Task: estimate the ML-r²SCAN result for Zr₄Pd₃Sn in Pmm2, #25.
Answer: second-order elastic constant C66 68.8 GPa

Task: estimate the ML-r²SCAN result for Ba₆Al₇O₁₆F in I4̄2d, #122.
Answer: second-order elastic constant C66 42.3 GPa

Q: What does ML-r²SCAN give for PdAu₃Zn₈ in I4₁md, #109?
A: The second-order elastic constant C66 is 28.3 GPa.

Task: estimate the ML-r²SCAN+U+rVV10 result for BaCrGaF₁₂ in P1̄, #2.
Answer: second-order elastic constant C66 16.0 GPa